{"formula": "film of TiN (001) on Sn-terminated SrSnO₃ (010)", "xc": "ML-r2SCAN+rVV10 with HSE06 band edges", "Ec − EF at the interface [eV]": -0.04}
{"formula": "film of Sb (0001) on Sr-terminated SrZrO₃ (101)", "xc": "ML-r2SCAN+rVV10 with HSE06 band edges", "Ec − EF at the interface [eV]": 3.15}
{"formula": "Au(111) on KMgF3(110) (cubic perovskite structure)", "xc": "ML-r2SCAN+rVV10 with HSE06 band edges", "Ec − EF at the interface [eV]": 4.29}
{"formula": "film of Pb (111) on LiF (001)", "xc": "ML-r2SCAN+rVV10 with HSE06 band edges", "Ec − EF at the interface [eV]": 6.00}